## glassy germanium-silicon-arsenic-tellurium (7 at.% Ge, 3 at.% Si, 15 at.% As and 75 at.% Te)
ML-HSE06 hybrid DFT results
remark: a learned potential made the glass
estimated gap without tail states: 1.29 eV

## glassy Sr14.3Si9.8Ta8.3Sc5.3O62.4
ML-HSE06 hybrid DFT results
remark: a learned potential made the glass
estimated gap with tail states: 5.22 eV

## glassy silicon-tellurium (37 at.% Si and 63 at.% Te)
ML-r2SCAN+D3 results
remark: a learned potential made the glass
estimated gap without tail states: 1.38 eV

## glassy Al26.5Si10Sr1.9O61.6
ML-r2SCAN meta-GGA results
remark: a learned potential made the glass
estimated gap with tail states: 4.30 eV